## HfZr2Si21O48 (P-1), Al on Si's site
ML-r²SCAN with HSE06 band edges results
remark: further charges may be stable
(0/-1) level relative to the valence band maximum: 1.77 eV

## InSe (No. 160), antimony replacing selenium (SbSe)
ML-r²SCAN+rVV10 with HSE06 band edges results
remark: further charges may be stable
(0/-1) level relative to the valence band maximum: 0.14 eV

## As$_2$Zn (No. 96), tellurium replacing arsenic (TeAs)
ML-r²SCAN with HSE06 band edges results
remark: further charges may be stable
(0/-1) level relative to the valence band maximum: 1.50 eV

## P$_2$Si (No. 55), nitrogen replacing phosphorus (NP)
ML-DD-RSH-CAM results
remark: further charges may be stable
(0/-1) level relative to the valence band maximum: 2.02 eV

## PdS$_3$Si (No. 55), lithium replacing silicon (LiSi)
ML-r²SCAN+rVV10 with HSE06 band edges results
remark: further charges may be stable
(0/-1) level relative to the valence band maximum: 0.89 eV

## La$_2$O$_5$Pd$_2$ (No. 84), chlorine replacing oxygen (ClO)
ML-HSE results
remark: further charges may be stable
(0/-1) level relative to the valence band maximum: 2.40 eV

## ordered Sc$_{0.25}$Al$_{0.75}$N (No. 8), nitrogen-site vacancy (VN)
ML-DD-RSH-CAM results
remark: further charges may be stable
(0/-1) level relative to the valence band maximum: 4.81 eV

## O$_8$P$_2$SrZr (No. 2), iridium replacing zirconium (IrZr)
ML-r²SCAN with HSE06 band edges results
remark: further charges may be stable
(0/-1) level relative to the valence band maximum: 2.67 eV

## Ba$_2$MgO$_3$ (No. 44), nitrogen replacing oxygen (NO)
ML-r²SCAN with HSE06 band edges results
remark: further charges may be stable
(0/-1) level relative to the valence band maximum: 2.32 eV

## HfO2 (Pca21), Al on Hf's site
ML-r²SCAN with HSE06 band edges results
remark: further charges may be stable
(0/-1) level relative to the valence band maximum: 1.08 eV

## ordered Cd$_{0.8}$Zn$_{0.2}$Te (No. 160), iridium replacing tellurium (IrTe)
ML-HSE results
remark: further charges may be stable
(0/-1) level relative to the valence band maximum: 0.54 eV

## weberite-type O$_7$TaY$_3$ (No. 20), copper replacing tantalum (CuTa)
ML-HSE results
remark: further charges may be stable
(0/-1) level relative to the valence band maximum: 0.82 eV

## ordered ZnGe$_{0.5}$Si$_{0.5}$P$_2$ (No. 82), gallium replacing silicon (GaSi)
ML-r²SCAN with HSE06 band edges results
remark: further charges may be stable
(0/-1) level relative to the valence band maximum: 0.03 eV

## Ga$_7$LiS$_{14}$Zn$_3$ (No. 122), antisite sulfur on the gallium sublattice (SGa)
ML-r²SCAN with HSE06 band edges results
remark: further charges may be stable
(0/-1) level relative to the valence band maximum: 1.57 eV

## GeO$_6$S$_2$ (No. 205), chlorine replacing oxygen (ClO)
ML-r²SCAN with HSE06 band edges results
remark: further charges may be stable
(0/-1) level relative to the valence band maximum: 4.31 eV

## Ge$_3$S$_4$Zn (No. 160), sulfur-site vacancy (VS)
ML-r²SCAN with HSE06 band edges results
remark: further charges may be stable
(0/-1) level relative to the valence band maximum: 0.94 eV